Estimates for ideal, clean interfaces

Pnma BaI2(101) on top of P-31m CaSb2O6(10-11)
functional: estimated r2SCAN+rVV10
ideal work of separation (W_sep): 0.7 J/m2

P4/mmm NbRu(111) on top of Fm-3m MgSe(100)
functional: estimated r2SCAN+rVV10
remark: this method failed a lab check: work of separation
ideal work of separation (W_sep): 1.9 J/m2